Surrogate-model predictions

At the surrogate r²SCAN+rVV10 level, P21/m ZrTe3(10-1) on Fm-3m LuS(100) shows a separation work of 1.55 J m⁻².
At the surrogate r²SCAN+rVV10 level, cubic Si(100) on cubic RbI(100) shows a separation work of 0.34 J m⁻².
According to surrogate r²SCAN+rVV10, cubic SrMg(100) on hexagonal Tc(0001) has a separation work of 2.43 J m⁻².
At the surrogate r²SCAN+rVV10 level, hexagonal Co(10-10) on hexagonal GaS(0001) (remark: this method failed a lab check: work of separation) shows a separation work of 0.68 J m⁻².
At the surrogate r²SCAN+rVV10 level, C15 YRh2(110) on hexagonal Zr(10-10) shows a separation work of 4.28 J m⁻².
At the surrogate r²SCAN+rVV10 level, tetragonal Pd4S(110) on tetragonal W2B(101) shows a separation work of 4.86 J m⁻².
According to surrogate r²SCAN+rVV10, delafossite PtCoO2(0001) on trigonal SiO2(10-11) (remark: this method failed a lab check: work of separation) has a separation work of 3.35 J m⁻².
According to surrogate r²SCAN+rVV10, orthorhombic Ta5B6(010) on β′-TaRu(110) has a separation work of 6.13 J m⁻².
According to surrogate r²SCAN+rVV10, CuAu(101)/Sc2O3(110) (bixbyite type) (remark: this method failed a lab check: a work of adhesion's change between two substrates) has an ideal work of separation (W_sep) of 0.97 J m⁻².
According to surrogate r²SCAN+rVV10, orthorhombic Ca2SnO4(010) on tetragonal SnO2(100) has a separation work of 1.08 J m⁻².
At the surrogate r²SCAN+rVV10 level, tetragonal Zr3Te(100) on orthorhombic Cr3C2(001) shows a separation work of 3.52 J m⁻².
According to surrogate r²SCAN+rVV10, orthorhombic LaRh(001) on scheelite-type CaZnF4(001) (remark: this method failed a lab check: work of separation) has a separation work of 1.56 J m⁻².
According to surrogate r²SCAN+rVV10, Td-WTe2(001) on tetragonal MoO2(101) has a separation work of 0.59 J m⁻².
At the surrogate r²SCAN+rVV10 level, orthorhombic TiGe2(001) on rhombohedral RbLaS2(10-14) (remark: this method failed a lab check: work of separation) shows a separation work of 0.78 J m⁻².
At the surrogate r²SCAN+rVV10 level, bcc W(110) on orthorhombic Ca3SiO(110) (remark: this method failed a lab check: work of separation) shows a separation work of 1.99 J m⁻².
According to surrogate r²SCAN+rVV10, Pm-3m LaPd3(111) on P-3m1 Co2AlSi2(0001) has a separation work of 2.95 J m⁻².
According to surrogate r²SCAN+rVV10, δ-Ni2Si(001) on orthorhombic TcP3(100) (remark: this method failed a lab check: work of separation) has a separation work of 3.19 J m⁻².
According to surrogate r²SCAN+rVV10, I4/mcm W5Si3(110) on P-4m2 InGaP2(112) [zincblende (110)] (remark: this method failed a lab check: work of separation) has a separation work of 2.53 J m⁻².
According to surrogate r²SCAN+rVV10, tetragonal MoSi2(001) on bcc Nb(100) has a separation work of 5.3 J m⁻².
According to surrogate r²SCAN+rVV10, CsCl-type PrCd(110) on cubic MgPd(111) has a separation work of 2.48 J m⁻².
At the surrogate r²SCAN+rVV10 level, tetragonal Zr5Te4(100) on tetragonal WSi2(001) shows a separation work of 1.14 J m⁻².
At the surrogate r²SCAN+rVV10 level, Zn(0001)/Mo2N(001) (anti-anatase type) (remark: this method has passed no lab check, and failed one on pairs that react) shows an ideal work of separation (W_sep) of 2.27 J m⁻².
According to surrogate r²SCAN+rVV10, P-31c Ti3O(0001) on Cmcm HfSi2(010) has a separation work of 5.16 J m⁻².
According to surrogate r²SCAN+rVV10, cubic LaPb3(110) on rhombohedral KLuS2(10-14) (remark: this method failed a lab check: work of separation) has a separation work of 0.59 J m⁻².